Surrogate-model predictions

Within surrogate HSE06, the first-neighbour pair formed by C substituting for Hf and one Cu atom in place of a host Hf atom in polar orthorhombic HfO2 (remark: shallow levels aren't counted) is found to have a thermodynamic +1/0 level above the valence band of 0.99 eV.
Within ML-estimated HSE06, a nearest-neighbor pair of substitutional nitrogen on the sulfur sublattice and indium at a molybdenum site in 2H-MoS2 is found to have an energy lowering upon pairing, In_Mo(-1) + N_S(-1) → In_Mo–N_S(-2) of -0.06 eV.
Zr on interstitial sites carrying total charge +2 in TiO2 in I41/amd (anatase) was studied in ML-estimated r2SCAN, where its hopping barrier for long-range diffusion equals 1.4 eV.
Within ML-predicted HSE06, a nearest-neighbor pair of a beryllium atom at an interstitial site and chlorine on the oxygen site in fluorite CeO2 is found to have a complex binding energy, Cl_O(+1) + Be_i(+2) → Cl_O–Be_i(+3) of 0.04 eV.
Within surrogate HSE06, a N_O substitution next to substitutional tungsten on the zirconium sublattice in HfZrO4 in Pc (an ordered alloy) (remark: shallow levels aren't counted) is found to have a E(-3/-4) − E_VBM of 5.23 eV.
A complex of one Zr atom in place of a host Si atom and a single Ga atom replacing Si at nearest-neighbour separation in Si2N2O in Cmc21 was studied in ML-HSE06, where its binding energy at E_F = the valence band's top equals 0.29 eV.
The nickel interstitial neighboring the vanadium interstitial in diamond-cubic Ge was studied in ML-predicted HSE (remark: shallow levels aren't counted), where its trap level Et − Ev (+2/+1) equals 0.14 eV.
I migration by the interstitial mechanism in LiTaO3 in R3c (rhombohedral, charge -1) was studied in ML-predicted HSE06, where its diffusion barrier equals 1.19 eV.
Within ML-predicted HSE06, the nearest-neighbour configuration of one Li atom in place of a host Ga atom and one C atom in an interstitial position in zinc-blende GaP is found to have a binding energy of the complex formed via Li_Ga(-1) + C_i(+1) → Li_Ga–C_i(0) of 2.19 eV.
Within surrogate HSE06, Bi(i) [+1] in Al2O3 (corundum) is found to have a migration enthalpy of 1.95 eV.
Within estimated HSE06, the V_S-Fe_i pair in 2H-WS2 (remark: shallow levels aren't counted) is found to have a 0/-1 level relative to the VBM of 1.51 eV.
Within ML-estimated HSE06, a missing indium atom beside a V_In vacancy in bixbyite In2O3 in Ia-3 is found to have a stabilization energy of the pair in v_In(0) + v_In(+1) → v_In–v_In(+1) of 1.43 eV.